Q: What does ML-DFT-r2SCAN give for Y4ZrBPd5Pt2 (Pmm2)?
A: The plasma frequency is 3.3 eV.

Task: estimate the ML-DFT-r2SCAN result for HfCo2 (Cmmm).
Answer: plasma frequency 3.1 eV